AuLaZn (space group P$\bar{6}$m2)
functional: ML-DFT (r2SCAN)
imaginary part of the dielectric constant due to interband transitions at 3 eV: 5.83

AsCaLa$_6$ (space group C2/m)
functional: ML-DFT (r2SCAN)
longitudinal sound velocity: 2.94 km s⁻¹

NiHf(PO4)2 (space group P-62m)
functional: ML-r2SCAN+U
elastic stiffness C13: 80 GPa

Al$_4$GeO$_8$ (space group C2/m), H$_{i}$ defect
functional: ML-r2SCAN, against HSE06's band edges
distance of the deepest charge transition level from the closer band edge: 1.42 eV